# Properties predicted by machine learning for materials that may not exist (not first-principles results)

With ML-r2SCAN+rVV10 shifted to the HSE06 gap, we obtain for LiScGeS<sub>3</sub> [P2<sub>1</sub>/m, no. 11] a direct optical absorption coefficient α at λ = 589 nm of 1 per μm.

With ML-r2SCAN+rVV10 shifted to the HSE06 gap, we obtain for mercury manganese bromide (HgMnBr<sub>3</sub>) [R-3, no. 148] a direct optical absorption coefficient α at λ = 589 nm of 0 per μm.